ML-r2SCAN predicts that La<sub>2</sub>ZrMoO<sub>8</sub> in No. 82 has an electron effective mass m* of 4.2 mₑ.
ML-r2SCAN+rVV10 gives ML BiOCl contacted by Cr(110) an unrelaxed W<sub>sep</sub> of 1.52 J/m².
ML-r2SCAN+rVV10 predicts that C6H6Sc4O4 in Cc has an estimated electronic band gap of 2.61 eV.
ML-r2SCAN gives a (01-15)-oriented surface of barium orthotitanate (Ba<sub>2</sub>TiO<sub>4</sub>) in No. 166 (from the bulk band edges) an ionisation energy of 5.52 eV.
an ML model of the study of a defect (r2SCAN+rVV10, against HSE06's band edges) predicts that interstitial Pd in As2Te3 in P21/c (remark: further charges may be stable) has a ΔH<sub>f</sub> of the defect at E<sub>F</sub> = E<sub>VBM</sub> + E<sub>g</sub>/2 in its most favorable growth limit of 1.01 eV.
ML-r2SCAN+U predicts that BaLa3Ti4O12 in C2 has a m<sub>h</sub> of 3.7 mₑ.
ML-r2SCAN predicts that a Mo<sub>3</sub>Os/Si(100) Schottky contact, with segregated P has an interface energy per unit area of 0.68 J/m².
ML-r2SCAN gives a (0001)-oriented surface of Th<sub>3</sub>GaB<sub>2</sub> in No. 194 an electron work function of 3.67 eV.
ML-r2SCAN gives Hf<sub>9</sub>Zr<sub>3</sub>In<sub>2</sub>B<sub>6</sub>C<sub>14</sub> in No. 166 a bulk modulus B<sub>0</sub> of 210 GPa.
ML-r2SCAN predicts that Hf<sub>3</sub>O in No. 162 has a modulus of rigidity (G) of 89 GPa.
ML-r2SCAN predicts that a ScAs/Si(100) Schottky contact, with segregated Mo has an interface energy per unit area of 1.23 J/m².
ML-r2SCAN gives a-GeSiTeSe (atomic ratio Ge:Si:Te:Se = 7:10:44:39) (remark: a learned potential made the glass) a static k value of 15.1.
ML-r2SCAN with hybrid band edges predicts that the amorphous Sm<sub>0.8</sub>Zn<sub>0.2</sub>O<sub>1.4</sub>/4H-SiC heterojunction (remark: a learned potential made the glass; this method failed a lab check; 4f levels left out) has an E<sub>c</sub>(Sm<sub>0.8</sub>Zn<sub>0.2</sub>O<sub>1.4</sub>) - E<sub>c</sub>(4H-SiC) of -0.48 eV.
ML-r2SCAN with HSE06 band edges predicts that a ScPd<sub>2</sub>Ga/Si(111) Schottky contact (remark: this method failed a lab check) has an E<sub>c</sub> − E<sub>F</sub> at the interface of 0.40 eV.
ML-r2SCAN+rVV10 gives a-Zn<sub>15.8</sub>Al<sub>12</sub>Sn<sub>8.3</sub>Ga<sub>5.4</sub>O<sub>58.5</sub> (remark: a learned potential made the glass) a formation energy of -2.16 eV/atom.
ML-r2SCAN gives the (100) surface of Yb2Sc5Si4 in C2/m a DFT-r2SCAN NH<sub>3</sub> adsorption energy of -1.22 eV.